Machine-learning estimates, not calculations

ML-predicted r2SCAN+rVV10 run on Pnma Sr3SiO(010) on I4/mcm Ba3SiO5(001) finished: interfacial work of separation = 2.09 J m-2
ML-predicted r2SCAN+rVV10 run on Fm-3m TaN(100) on Im-3m Mo(111) finished: interfacial work of separation = 3.51 J m-2
ML-predicted r2SCAN+rVV10 run on film of Cu3Au (111) on diamond-structured C (111) (remark: this method failed its lab check) finished: interfacial work of separation = 1.3 J m-2
ML-predicted r2SCAN+rVV10 run on film of Re (0001) on LiCl (001) (remark: this method failed a lab check: a work of adhesion's change between two substrates) finished: interfacial work of separation = 0.34 J m-2
ML-predicted r2SCAN+rVV10 run on C2/m Ni3Sn4(100) on R-3c Ti2O3(01-12) finished: interfacial work of separation = 1.79 J m-2
ML-predicted r2SCAN+rVV10 run on rhombohedral MgPdF6 (01-12) on a cubic K3AuO (110) substrate finished: interfacial work of separation = 1.2 J m-2
ML-predicted r2SCAN+rVV10 run on Cmcm TaB(010) on P2/c ScNbO4(010) (remark: this method failed a lab check: work of separation) finished: interfacial work of separation = 2.6 J m-2
ML-predicted r2SCAN+rVV10 run on cubic ZrRh3 (100) on a tetragonal LaOCl (001) substrate (remark: this method failed a lab check: work of separation) finished: interfacial work of separation = 0.96 J m-2
ML-predicted r2SCAN+rVV10 run on film of Sc (0001) on Pd2Si (10−11) (remark: this method has passed no lab check, and failed one on pairs that react) finished: interfacial work of separation = 3.68 J m-2
ML-predicted r2SCAN+rVV10 run on cubic HoS (100) on a rhombohedral Pd20Te7 (01-12) substrate finished: interfacial work of separation = 1.88 J m-2
ML-predicted r2SCAN+rVV10 run on hexagonal VP (10-10) on an orthorhombic BeSiN2 (010) substrate (remark: this method failed a lab check: work of separation) finished: interfacial work of separation = 1.2 J m-2
ML-predicted r2SCAN+rVV10 run on cubic NdSe (100) on a rhombohedral PrAlO3 (01-12) substrate (remark: this method failed a lab check: work of separation) finished: interfacial work of separation = 1.15 J m-2
ML-predicted r2SCAN+rVV10 run on cubic Co2MnSi (111) on a cubic Li (110) substrate finished: interfacial work of separation = 2.53 J m-2
ML-predicted r2SCAN+rVV10 run on Fm-3m Pt(100) on P3221 SiO2(01-11) (remark: this method failed a lab check: work of separation) finished: interfacial work of separation = 1.38 J m-2
ML-predicted r2SCAN+rVV10 run on rhombohedral Ti5Al2C3 (0001) on an orthorhombic PtF4 (010) substrate (remark: this method failed a lab check: work of separation) finished: interfacial work of separation = 7.11 J m-2
ML-predicted r2SCAN+rVV10 run on P6/mmm YCu5(11-21) on I4/mmm TaNi2(112) finished: interfacial work of separation = 4.05 J m-2
ML-predicted r2SCAN+rVV10 run on rhombohedral PtCoO2 (11-20) on a hexagonal Hf3Al3C5 (0001) substrate finished: interfacial work of separation = 3.51 J m-2
ML-predicted r2SCAN+rVV10 run on tetragonal TaNi2 (110) on a hexagonal PbI2 (0001) [4H polytype] substrate (remark: this method failed a lab check: work of separation) finished: interfacial work of separation = 0.7 J m-2
ML-predicted r2SCAN+rVV10 run on P21/m ZrTe3(10-1) on Pm-3m NiAl(110) finished: interfacial work of separation = 1.23 J m-2
ML-predicted r2SCAN+rVV10 run on P6/mmm NbAu2(10-10) on R-3m Bi(0001) finished: interfacial work of separation = 1.98 J m-2
ML-predicted r2SCAN+rVV10 run on cubic LaSn3 (100) on a monoclinic Lu2Si2O7 (010) substrate (remark: this method failed a lab check: work of separation) finished: interfacial work of separation = 1.15 J m-2
ML-predicted r2SCAN+rVV10 run on Pm-3m FeNi3(110) on I4/mmm Th2N2Te(103) (remark: this method failed a lab check: work of separation) finished: interfacial work of separation = 1.97 J m-2
ML-predicted r2SCAN+rVV10 run on Y(0001) on BaSO4(100) (baryte structure) (remark: this method failed a lab check: a work of adhesion's change between two substrates) finished: interfacial work of separation = 1.17 J m-2
ML-predicted r2SCAN+rVV10 run on cubic Al (110) on an orthorhombic CaBr2 (110) substrate (remark: this method failed a lab check: work of separation) finished: interfacial work of separation = 0.24 J m-2